Estimates, from a fitted model

Table. ML-estimated forbidden gap [electron volts].
Na2BaS4Si: 4.24
RbSiAsS5: 2.63
Ba5Pd6Se7O4: 1.08
Ag2In2SiO6: 2.80
Rb0.28Cs0.72Cu3GeTe4: 0.92
CoC2(OCl)2: 3.49
SrTe3Pb3O10: 3.33
Ba3CrLi2O16Pd9: 1.12
BeSnS4Hg [Ama2, no. 40]: 2.44
Cs2Cd3ClF7: 5.31
Ba3Er2As4S16: 2.47
Na8Ga2Ge3Se7S6: 2.69
DyTeClO4: 3.65
Ni2S3O8: 4.01
Ag0.9Cu0.1In5S8: 1.61
C4Se4O3: 3.81